These calculated values have been blurred a little, so none is exact

tetragonal SrTiO3 (I4/mcm), nearest-neighbor pair of a vacant O site and Al substituting for Ti; approximate HSE06 (remark: sensitive to the host's soft mode; the perfect host can distort, which the reference lacks); reaction energy gain for Al_Ti(-1) + v_O(+2) → Al_Ti–v_O(+1): 0.22 eV